ML-hybrid DFT (HSE06) gives Pd2CrSe2 (Ibam) an estimated band gap of 0.0 eV.
ML-r²SCAN+rVV10 predicts that amorphous magnesium-carbon (50 at.% Mg and 50 at.% C, density 2.644 g/cm³) (remark: a learned potential made the glass) has a Young's modulus of 133 GPa.
ML-r²SCAN with HSE06 band edges gives an O_i center in La2O6S (C2/c) (in the growth that favours it most) (remark: further charges may be stable) a formation energy with Fermi level in mid gap of 1.7 eV.
ML-DFT (r2SCAN) predicts that a (010) slab of B2Er2Na2O10Te (P2_1/c) (remark: 4f levels left out) has an ionization potential of 5.7 eV.
ML-r²SCAN+rVV10, quasi-harmonic to first order gives CdCs2In2Rb4Te7 (P-1) a mean linear thermal expansion at 300 K by r2SCAN of 26 10⁻⁶/K.
ML-r²SCAN+rVV10 gives double-layer NbAgP2S6 (remark: this method failed a lab check) a work of separation of 0.25 J/m².
ML-DFT (r2SCAN) gives a (10-1) slab of CrCu5In2S5Si2 (C2/m) a surface energy of 0.4 J/m².
an ML model of a dielectric-dependent hybrid+SOC gives the KNbO3/PbSnxTi1−xO3 (x = 0.25) heterojunction on a (001) KNbO3 substrate (remark: this method failed a lab check) an electron barrier from the first layer into the second of 0.5 eV.
ML-HSE06+D3 gives ordered ZnS0.5Se0.5 (R3m) a static permittivity of 9.
ML-DFT (r2SCAN) predicts that amorphous SiO2/HfO2 with a dipole layer of Al oxide (3.6×10¹⁴ cations/cm²) (remark: a learned potential made the glass; this method failed a lab check; the HfO2 is largely crystalline) has a threshold shift of 0.20 V.
ML-hybrid DFT (HSE06) predicts that the (010) surface of LiMnVO4 (Cmcm) (from the bulk band edges) has an ionization potential of 7.8 eV.
ML-DFT (r2SCAN) predicts that CoSi64 (P-43m) has a bulk modulus of 97 GPa.